Neural-network predictions for known or invented materials (not simulated directly).

an ML model of a learned potential run on melt-quenched amorphous Ge0.13Si0.19Te0.52Se0.16 finished: mass density (ρ) = 4.41 g cm⁻³
an ML model of a learned potential run on amorphous Al44Ge32Ti13Cr11 oxide finished: mass density (ρ) = 3.41 g cm⁻³